hexagonal GaBaPO (P6_3mc, #186) by ML-DFT-r2SCAN => vibrational free energy (200 K) 21.7 meV/atom
cubic Nb3HfC4 (Pm-3m, #221) by ML-DFT-r2SCAN => vibrational free energy (200 K) 60.0 meV/atom
YFeAg3 (I4mm) by ML-DFT-r2SCAN => vibrational free energy (200 K) -11.8 meV/atom
MnScTiO5 (C2/c) by ML-r2SCAN+U => vibrational free energy (200 K) 61.3 meV/atom
tetragonal Hf4Ho4Na5O16F (I-4, #82) by ML-DFT-r2SCAN => vibrational free energy (200 K) 42.2 meV/atom
rhombohedral Al3CsTe5 (R-3, #148) by ML-r2SCAN+rVV10 => vibrational free energy (200 K) -9.4 meV/atom
monoclinic InNiS4 (P2/m, #10) by ML-r2SCAN+rVV10 => vibrational free energy (200 K) 21.9 meV/atom
rhombohedral Nb4TaC5 (R-3m, #166) by ML-DFT-r2SCAN => vibrational free energy (200 K) 61.2 meV/atom
orthorhombic LuAgCl4 (Pbcn, #60) by ML-r2SCAN+rVV10 => vibrational free energy (200 K) -8.4 meV/atom
orthorhombic CaHfS3 (calcium hafnium sulfide) (Pnma, #62) by ML-DFT-r2SCAN => vibrational free energy (200 K) 15.9 meV/atom
hexagonal PtPdTh (P-62m, #189) by ML-DFT-r2SCAN => vibrational free energy (200 K) -22.6 meV/atom
Hf3Mn2Ge3 (P63/mcm) by ML-DFT-r2SCAN => vibrational free energy (200 K) 8.1 meV/atom
tetragonal Sr4SbAsO (I4mm, #107) by ML-r2SCAN+rVV10 => vibrational free energy (200 K) -4.8 meV/atom
LaCl2F (I4/m) by ML-DFT-r2SCAN => vibrational free energy (200 K) 10.0 meV/atom
hexagonal MoW3Se8 (P-6m2, #187) by ML-r2SCAN+rVV10 => vibrational free energy (200 K) 17.1 meV/atom
monoclinic AgInSe2O8 (C2/m, #12) by ML-DFT-r2SCAN => vibrational free energy (200 K) 51.5 meV/atom
monoclinic TiCsP2S7 (C2, #5) by ML-DFT-r2SCAN => vibrational free energy (200 K) 24.5 meV/atom
monoclinic InSr2SiO6 (P2_1/c, #14) by ML-DFT-r2SCAN => vibrational free energy (200 K) 45.6 meV/atom
monoclinic Ag2YLa2LiTe6 (P2/c, #13) by ML-DFT-r2SCAN => vibrational free energy (200 K) -21.7 meV/atom
monoclinic KHoHf2O6 (C2/c, #15) by ML-DFT-r2SCAN => vibrational free energy (200 K) 45.4 meV/atom
Tm4N2Se3 (C2/c) by ML-r2SCAN+rVV10 => vibrational free energy (200 K) 16.5 meV/atom
Sr12Ca4Si3GeAs16 (P42/nmc) by ML-r2SCAN+rVV10 => vibrational free energy (200 K) -0.2 meV/atom
triclinic Ho2CoS2O14Se2 (P-1, #2) by ML-r2SCAN+U => vibrational free energy (200 K) 69.5 meV/atom
cubic Sn (tin) (Pm-3n, #223) by ML-DFT-r2SCAN => vibrational free energy (200 K) -23.4 meV/atom